Output of a DFT surrogate for real and hypothetical materials (not simulated directly).

- Sr2NiWO6 (I4/m), (100) surface: ML-DFT (r2SCAN) γ$_{surf}$ 1.18 J m⁻²
- In32O47S (C2), (10-2) surface: ML-DFT (r2SCAN) γ$_{surf}$ 1.01 J m⁻²
- Ba$_{6}$MoWO$_{12}$ (P-3m1, #164), (10-13) face: ML-DFT (r2SCAN) γ$_{surf}$ 0.64 J m⁻²
- C$_{2}$H$_{24}$Co$_{2}$N$_{22}$O$_{8}$ (P-1, #2), (110) face: ML-r²SCAN+rVV10 γ$_{surf}$ 0.23 J m⁻²
- Mo$_{3}$C$_{2}$ (R-3m, #166), (01-18) face: ML-r²SCAN+rVV10 γ$_{surf}$ 2.82 J m⁻²
- Nb$_{6}$PdPt (Pm-3, #200), (100) face: ML-DFT (r2SCAN) γ$_{surf}$ 2.50 J m⁻²
- SrAlCd2 (Cmcm), (112) surface: ML-DFT (r2SCAN) γ$_{surf}$ 0.72 J m⁻²
- Fe$_{3}$Ga (I4/mmm, #139), (103) face: ML-r²SCAN+rVV10 γ$_{surf}$ 2.39 J m⁻²